formula, symmetry, system, functional, remark, (0/−) acceptor level above the valence band [eV]
tetragonal Ca2SiO4, I4/mmm, lithium substituting for calcium (Li_{Ca}), ML-r2SCAN with HSE06 band edges, further charges may be stable, 0.89
Li2ZnGeS4, I-4, Li vacancy, ML-r2SCAN with HSE06 band edges, further charges may be stable, 0.86
rhombohedral AgInO2, R-3m, silver-on-indium antisite (Ag_{In}), ML-r2SCAN with HSE06 band edges, further charges may be stable, 1.39
tetragonal KHF2, I4/mcm, strontium substituting for potassium (Sr_{K}), ML-r2SCAN with HSE06 band edges, further charges may be stable, 8.39
tetragonal MgCd2SnGe2Te6, I-42m, germanium-on-cadmium antisite (Ge_{Cd}), ML-hybrid DFT (HSE06), further charges may be stable, 0.75
rhombohedral CaGa2As2, R-3m, oxygen substituting for arsenic (O_{As}), ML-r2SCAN with HSE06 band edges, further charges may be stable, 0.00
cubic MgAl2O4, Fd-3m, lithium substituting for magnesium (Li_{Mg}), ML-r2SCAN with HSE06 band edges, further charges may be stable, 1.80
YAl3(BO3)4, R32, Mg on Al's site, ML-r2SCAN with HSE06 band edges, further charges may be stable, 1.67